{"compound": "Ge7 Pa2 Zr2(001) surface", "space_group": "I4/mmm", "method": "ML-r2SCAN+rVV10", "workfunction [eV]": 4.3}
{"compound": "La2Ni3 on AlGaAs2(001)", "method": "ML-r2SCAN with HSE06 band edges", "remark": "this method failed a lab check", "electron injection barrier [eV]": 0.5}
{"compound": "B36 N36 Ni1", "space_group": "P3m1", "method": "ML-r2SCAN, quasi-harmonic to first order", "mean linear thermal expansion coefficient at 300 K from r2SCAN [10⁻⁶/K]": 3}
{"compound": "cuprous oxide (110) (Pn-3m)/Bi3Se4(0001) (R-3m) interface", "method": "ML-r2SCAN+rVV10", "remark": "this method failed a lab check", "separation work [J/m^2]": 0.9}
{"compound": "Al7 Au24 Sb1", "space_group": "Pm-3m", "method": "ML-DFT (LDA)", "incompressibility [GPa]": 164}
{"compound": "amorphous Ge44Te24Se14S18", "method": "ML-r2SCAN+rVV10", "remark": "a learned potential made the glass", "material density [g/cc]": 4.7}
{"compound": "Ba7SrIr2Pt2", "space_group": "P63/mmc", "method": "ML-DFT (r2SCAN)", "plasma frequency ωp [eV]": 1.8}
{"compound": "O6 Rh2 W1(001) surface", "space_group": "P42/mnm", "system": "from the bulk band edges", "method": "ML-hybrid DFT (HSE06)", "IP [eV]": 5.1}
{"compound": "AuZn2Bi", "space_group": "P4/nmm", "system": "(001) surface", "method": "an ML model of the study of adsorption in HSE06 (starting from r2SCAN's structures)", "ΔE_H* (HSE06) [eV]": 0.7}
{"compound": "Cd1 Mg2 Pd2", "space_group": "P4/m", "method": "ML-DFT (r2SCAN)", "incompressibility [GPa]": 91}
{"compound": "a-Ge28.1Bi4.4P1.4O66.2", "method": "ML-r2SCAN+rVV10", "remark": "a learned potential made the glass", "material density [g/cc]": 4.2}
{"compound": "a-Mg18.1Hf14.6Ti6.7O60.6", "method": "ML-r2SCAN with HSE06's shift", "remark": "a learned potential made the glass; this method failed a lab check", "predicted Tauc optical gap [eV]": 4.5}